All results below come from a machine-learned surrogate that estimates what the named method would give; none is a calculation or measurement. Some random noise has been added.

If you need the defect-pair binding energy (all species neutral, positive for attraction) for a single C atom replacing O adjacent to one Br atom in place of a host O atom in SnO, ML-HSE06 gives 1.0 eV.
The ML-HSE06 pair binding energy for one Ba atom in place of a host Al atom and the Li_i defect in adjacent positions in the Al2O3 (R-3c) lattice (remark: all defects neutral) is 6.9 eV.
Within ML-HSE06, the pair dissociation energy (energy needed to split the neutral pair into isolated neutral defects) for monolayer MoS2 with an extra Mo atom on the monolayer sitting right next to an added B atom on top of the layer comes to about 1.90 eV.
The ML-HSE06 number for the binding energy (drop in energy from two distant neutral defects to one neutral pair) of a single B interstitial directly beside one Ag atom in place of a host Hf atom in HfO2 (P21/c) is about 6.1 eV.
The table lists the ML-HSE06 pair binding energy for Se at a site normally held by S paired with W occupying one Zn site at nearest-neighbour distance in zinc-blende ZnS (remark: all defects neutral) as 0.5 eV.
The ML-HSE06 neutral-pair binding energy for GaAs containing a single As vacancy and interstitial Cu as nearest neighbours is 1.7 eV.
ML-HSE06 predicts the defect-pair binding energy (all species neutral, positive for attraction) for Mn on the Zn sublattice and the C_i defect side by side in ZnSe (F-43m) to be 3.90 eV.
ML-HSE06 binding energy (drop in energy from two distant neutral defects to one neutral pair) for the Y_In substitutional defect paired with an empty Ga lattice site at nearest-neighbour distance in crystalline InGaZnO4, with Ga and Zn ordered in rows: 0.1 eV.
The ML-HSE06 result for the binding energy (drop in energy from two distant neutral defects to one neutral pair) of the nearest-neighbour configuration of substitutional Ru on the Be site and an interstitial Pt atom in wurtzite BeO is about 3.0 eV.
The binding energy (neutral pair relative to its separate neutral parts, positive if bound) obtained with ML-HSE06 for Ba occupying one Zr site and a vacancy on the Zr sublattice in adjacent positions in the ZrO2 (P21/c) lattice is 1.8 eV.
For reference, the ML-HSE06 binding energy (energy released when two neutral defects form a neutral pair) for Ge at a site normally held by Hf and substitutional La on the Hf site on neighbouring sites in HfSiO4 is 1.1 eV.
With exchange and correlation described by ML-HSE06, the binding energy (neutral pair relative to its separate neutral parts, positive if bound) for the Be_Ga substitutional defect with an extra Pt atom between lattice sites as its nearest neighbour in GaN is 3.8 eV.
Method: ML-HSE06; property: binding energy (drop in energy from two distant neutral defects to one neutral pair); structure: ZnTe containing an extra Ag atom between lattice sites and one Si atom in place of a host Te atom as nearest neighbours; value: 1.5 eV.
